Crystal  Space group  Functional  Result
Cs3LaNp2O9  P-3m1  ML-r2SCAN shifted to the HSE06 gap  lowest photon energy with direct absorption coefficient α_dir ≥ 10 μm⁻¹ 4.1 eV
Ca4CuGaAs  P4/mmm  ML-DFT-r2SCAN  Pugh's ratio B/G 1.7
Ru7InP2  P-4m2  ML-DFT-r2SCAN  mean imaginary part of the interband dielectric function from 800 to 2500 nm 58
Ba2Ca2Fe3C5  C2/m  ML-DFT-r2SCAN  reflectivity at 550 nm 37 %